Estimated by a model fitted to DFT

We ran estimated r2SCAN+rVV10 on Fm-3m Cu(100) on I4/mmm NbGa3(101) and found that its work of separation is 3 J m-2.
When Cmce KO(010) on Fm-3m CaF2(110) is calculated with estimated r2SCAN+rVV10, the work of separation is 0.6 J m-2.
When the TiW(111) [bcc (111)]/Mo₂GaC(0001) interface is calculated with estimated r2SCAN+rVV10, the work of separation is 5.1 J m-2.
We ran estimated r2SCAN+rVV10 on the CaSb₂O₆(11-20)/BaI₂(001) interface and found that its work of separation is 0.7 J m-2.
When Ibam V6Si5(010) on Fm-3m Th(100) is calculated with estimated r2SCAN+rVV10, the work of separation is 3 J m-2.
We ran estimated r2SCAN+rVV10 on P63/mmc Ho(0001) on C2/m Sc2Si2O7(110) (remark: this method failed a lab check: work of separation) and found that its work of separation is 1.5 J m-2.
When the Ta₂Si(101)/Y₂BiO₂(103) interface is calculated with estimated r2SCAN+rVV10, the work of separation is 2 J m-2.
We ran estimated r2SCAN+rVV10 on the ZrTe(10-11)/ScSi(010) interface and found that its work of separation is 2.1 J m-2.
When the Ir₂P(111)/NaH(100) interface is calculated with estimated r2SCAN+rVV10 (remark: this method failed a lab check: work of separation), the work of separation is 1.7 J m-2.
We ran estimated r2SCAN+rVV10 on the BaSnO₃(110)/RbLaS₂(0001) interface and found that its work of separation is 0.3 J m-2.
We ran estimated r2SCAN+rVV10 on the NdHg(111)/TaSb₂(001) interface and found that its work of separation is 2.5 J m-2.
We ran estimated r2SCAN+rVV10 on the Ho₂O₃(110)/YAlO₃(001) interface and found that its work of separation is 2 J m-2.